Estimates for ideal, clean interfaces

[ML-estimated r2SCAN+rVV10] SrSiO3(11-1) [C2/c]/K2PtCl4(201) [P4/mmm] junction: separation work = 0.62 J m⁻²
[ML-estimated r2SCAN+rVV10] Fd-3m LaRu2(110) on Pm-3m Sr3BiN(110) (remark: this method failed a lab check: work of separation): separation work = 1.96 J m⁻²
[ML-estimated r2SCAN+rVV10] Ni2Si(100) [Pnma]/HfN(100) [Fm-3m] junction: separation work = 3.55 J m⁻²
[ML-estimated r2SCAN+rVV10] Ru(10-10) [P63/mmc]/B6O(01-12) [R-3m] junction (remark: this method failed a lab check: work of separation): separation work = 3.68 J m⁻²